Compound, Space group, Theory, Hole mass [m_e]
K2BaSi2O5(CO3), "P6322, no. 182", ML-DFT-r2SCAN, 5.1